Crystal & Space group & System & Functional & Remark & Result \\
\hline
Lu₂BiPO₇ & R-3, no. 148 & - & ML-PBE0 & - & static dielectric constant ε0 24.2 \\
Al₄SiTe₄ & I-4, no. 82 & (210) surface plane & ML-r2SCAN meta-GGA & - & surface energy per unit area 0.54 J/m^2 \\
GaAs–a-LaO₁.₀₉N₀.₂₇ interface & - & - & ML-r2SCAN with hybrid band edges & a learned potential made the glass; this method failed a lab check & conduction band offset (insulator relative to the semiconductor) 1.13 eV \\
Mg₂Mn₆Fe₄Mo₂P₇ & C2/m, no. 12 & - & ML-r2SCAN meta-GGA & - & shear modulus 79 GPa \\
Hf₀.₄₇Ta₀.₂₈Ti₀.₂₅O₂.₁₄ glass & - & - & ML-r2SCAN with HSE06's shift & a learned potential made the glass; this method failed a lab check & predicted E_Tauc 4.37 eV \\
YNi₃Al₂ & P6/mmm, no. 191 & - & ML-r2SCAN meta-GGA & - & plasma energy 4.93 eV \\
Ca3PbSe4 & I4/mmm & neutral Se vacancy, Se-rich & ML-r2SCAN+rVV10 & - & formation enthalpy 4.07 eV \\
Ta7MoN8 & P-6m2 & - & ML-r2SCAN meta-GGA & - & predicted bandgap 0.00 eV \\
Li₂AcPO & Cmcm, no. 63 & - & ML-r2SCAN meta-GGA & - & electron effective mass m* 0.41 m_e \\
monolayer Sb2Te3 on Mo(110) & - & - & ML-r2SCAN+rVV10 & - & ideal work of separation (unrelaxed) 2.92 J/m^2 \\
Ba₄FeTaO₈ & Cmmm, no. 65 & - & ML-r2SCAN+U & without LO-TO splitting & top zone-centre optical mode 758 cm-1 \\
RbGaS₂ & C2/c, no. 15 & - & ML-r2SCAN and r2SCAN+rVV10 & - & electronic part of the relative permittivity (εel) 3.80 \\